Machine-learning estimates for known or invented materials.

Formula; Symmetry; Functional; Static dielectric constant
Mg31BO32; Pbcm; ML-DFT-r2SCAN; 10.5